Values estimated by a neural network for materials that may not exist (not calculations):

## GaNi4Ag in F-43m
ML-DFT-r2SCAN results
B/G: 2.54

## H₃SeF in P1̄
ML-r²SCAN+rVV10 results
B/G: 1.87

## ZnPtSrGe₂ in I4̄m2
ML-DFT-r2SCAN results
B/G: 2.24

## RhY₄Se₃ in Cmcm
ML-r²SCAN+rVV10 results
B/G: 1.95